Properties predicted by machine learning for possibly hypothetical materials

We ran ML-r²SCAN+rVV10 on Cs₃Ac₂BiSe₆ (P1) and found that its mean electron mass is 0.99 m_e.
When KLiCa₄Sb₂O₂ (I4/mmm) (carriers: both) is calculated with ML-HSE06 with spin-orbit coupling where it matters, over all directions, the mean electron mass is 0.272 m_e.
When In₂Ni₃Ge₃Ir₆S₂₁ (Pmn2₁) is calculated with ML-r²SCAN+rVV10, the mean electron mass is 2.25 m_e.
We ran ML-DFT (r2SCAN) on MnIn₂FeSi₂O₁₀ (Cc) and found that its mean electron mass is 9.9 m_e.
We ran ML-r²SCAN+rVV10 on Na₃AgSe₂ (R3̄c) and found that its mean electron mass is 0.33 m_e.
When HfSn₃W₈O₃₂ (P1) is calculated with ML-r²SCAN+U, the mean electron mass is 2.46 m_e.
When chromium antimony triselenide (P2₁/m) is calculated with ML-r²SCAN+rVV10, the mean electron mass is 0.92 m_e.
We ran ML-r²SCAN+U on Ca₃Ni₄V(SO₄)₈ (C2/m) and found that its mean electron mass is 27.0 m_e.
When K2HBr4 (P4/mmm) is calculated with ML-r²SCAN+rVV10, the mean electron mass is 2.20 m_e.
When Sr₂MgTiO₅ (Cmc2₁) is calculated with ML-DFT (r2SCAN), the mean electron mass is 2.57 m_e.
When NaTl3In2Cl6 (C2/m) is calculated with ML-r²SCAN+rVV10, the mean electron mass is 0.42 m_e.
We ran ML-r²SCAN+rVV10 on Fr2Gd2Cu2Te3O3 (P21) and found that its mean electron mass is 1.02 m_e.
When Tl₂SnBr₆ (Fm3̄m) is calculated with ML-DFT (r2SCAN), the mean electron mass is 0.35 m_e.
We ran ML-DFT (r2SCAN) on BiGa₇Rh₈F₄₈ (R3̄) and found that its mean electron mass is 6.2 m_e.
When Si₁₂H₈As₂O₇S (Cc) is calculated with ML-r²SCAN+rVV10, the mean electron mass is 2.01 m_e.
When B₄H₉FNO₃P (P2₁2₁2₁) is calculated with ML-r²SCAN+rVV10, the mean electron mass is 2.9 m_e.